| formula | space group | method | longitudinal sound velocity vL [km/s] |
|---|---|---|---|
| Pd6RuGe | P4/mmm | ML-DFT (r2SCAN) | 4.7 |
| Be2AlIn3Au6Se12 | Pc | ML-DFT (r2SCAN) | 3.0 |
| Sc3Mg2Ru | P4/mmm | ML-DFT (r2SCAN) | 5.6 |
| La3Cu2Au | P-3m1 | ML-DFT (r2SCAN) | 3.3 |
| ThTi2Sn6 | Immm | ML-DFT (r2SCAN) | 4.2 |
| TiNiPt6 | C2/m | ML-DFT (r2SCAN) | 4.5 |
| TaPd2Cu | P4/mmm | ML-DFT (r2SCAN) | 4.8 |
| La6GaSb | P4/mmm | ML-DFT (r2SCAN) | 3.2 |
| BaPd4As3 | P4/mmm | ML-DFT (r2SCAN) | 3.8 |
| MgSc3Ir3O10 | Cmmm | ML-r²SCAN+rVV10 | 6.2 |
| CaMnCuGa2 | I-4m2 | ML-DFT (r2SCAN) | 4.6 |
| Cu2InLuS4 | I-4 | ML-DFT (r2SCAN) | 4.4 |
| ThAs2 | Pnma | ML-DFT (r2SCAN) | 4.4 |
| LiCo2Ni2 | P-3m1 | ML-DFT (r2SCAN) | 5.7 |
| Pd3Ir2In3 | Pmm2 | ML-DFT (r2SCAN) | 4.3 |
| YbMg2 | Imma | ML-DFT (r2SCAN) | 3.7 |
| Nb4VCrMoW3 | P4/nmm | ML-DFT (r2SCAN) | 5.3 |
| Ca6PtSb2 | P-62m | ML-r²SCAN+rVV10 | 4.1 |
| BaRu2Zn2C | P4/mmm | ML-DFT (r2SCAN) | 5.1 |
| CaMn2(P2O7)2 | F23 | ML-r²SCAN+U | 6.5 |
| Ge2ScPd3Ga4 | P-4m2 | ML-DFT (r2SCAN) | 4.4 |
| Cs2Zn3Ni2Au3 | R-3m | ML-DFT (r2SCAN) | 2.6 |
| IrAlGe | P4/nmm | ML-DFT (r2SCAN) | 4.8 |
| Zn2Al3CrO8 | R-3m | ML-r²SCAN+U | 8.6 |